Within ML-DFT (r2SCAN), neutral V<sub>Y</sub> in Y<sub>2</sub>CaSe<sub>4</sub> (space group Pnma) (Y-rich limit) is found to have an E<sub>f</sub> of 8.52 eV. melt-quenched amorphous Te<sub>80</sub>Si<sub>14</sub>Ge<sub>6</sub> was studied in ML-hybrid DFT (HSE06) (remark: a learned potential made the glass), where its estimated band gap (tail states excluded) equals 1.39 eV. an AlPt gate electrode on Al<sub>2</sub>O<sub>3</sub> was studied in ML-DFT (r2SCAN) (remark: a learned potential made the glass), where its unrelaxed W<sub>sep</sub> equals 1.76 J m-2. Within ML-r2SCAN+rVV10, Ti2Ag5W2S11 (space group P-1) is found to have a formation energy per atom of -0.68 eV/atom. Within ML-HSE06 + SOC, the ZnSe<sub>0.6875</sub>Te<sub>0.3125</sub>–AlP heterointerface, strained to GaAs (001) (remark: this method failed a lab check) is found to have a valence band offset E<sub>v</sub>(first layer) − E<sub>v</sub>(second layer) of 0.52 eV. Within ML-DFT (r2SCAN), neutral V<sub>N</sub> in Mo<sub>9</sub>Zr<sub>4</sub>Hf<sub>3</sub>As<sub>3</sub>N (space group Cm) (N-rich limit) is found to have an E<sub>f</sub> of 3.63 eV. Within ML-r2SCAN+rVV10, TiLaNaS<sub>3</sub>O (space group P2<sub>1</sub>/c) is found to have a conduction-band effective mass of 2.23 m_e. a bilayer of InTeBr was studied in ML-r2SCAN+rVV10 (remark: this method failed a lab check), where its W<sub>sep</sub> equals 0.203 J m-2.